Estimates for ideal, clean interfaces

Pmmn Ag3Sn(100) on P-3c1 Mg4Nb2O9(0001)
functional: ML-predicted r2SCAN+rVV10
remark: this method failed a lab check: work of separation
work of separation: 0.65 J/m²

foordite SnNb2O6 (100) with a monoclinic Te2O5 (001) overlayer
functional: ML-predicted r2SCAN+rVV10
work of separation: 0.51 J/m²

cubic Nb3Pt (100) with a cubic Fe (100) overlayer
functional: ML-predicted r2SCAN+rVV10
work of separation: 4.15 J/m²

R3m NiS(11-20) on Fd-3m Si(110)
functional: ML-predicted r2SCAN+rVV10
remark: this method failed a lab check: work of separation
work of separation: 2.39 J/m²

cubic Ca (110) with a cubic LuRh2 (100) overlayer
functional: ML-predicted r2SCAN+rVV10
work of separation: 2.71 J/m²

C2 Ni5Ge3(100) on Pm-3m SrZrO3(100)
functional: ML-predicted r2SCAN+rVV10
remark: this method failed a lab check: work of separation
work of separation: 1.58 J/m²

cubic Co2MnGa (110) with a fcc Co (110) overlayer
functional: ML-predicted r2SCAN+rVV10
work of separation: 4.56 J/m²

rhombohedral RbTbS2 (10-14) with an antiperovskite Sr3BiN (110) overlayer
functional: ML-predicted r2SCAN+rVV10
work of separation: 0.74 J/m²

K (110) deposited on ZnTiO3 (10−14)
functional: ML-predicted r2SCAN+rVV10
remark: this method failed a lab check: a work of adhesion's change between two substrates
work of separation: 0.93 J/m²

rhombohedral RbTbS2 (10-14) with a cubic Li2Te (111) overlayer
functional: ML-predicted r2SCAN+rVV10
work of separation: 0.53 J/m²

cubic YP (100) with a Heusler Co2FeGa (100) overlayer
functional: ML-predicted r2SCAN+rVV10
work of separation: 2.85 J/m²

Pnma PtGe(001) on Pm-3m KMgF3(100)
functional: ML-predicted r2SCAN+rVV10
remark: this method failed a lab check: work of separation
work of separation: 0.36 J/m²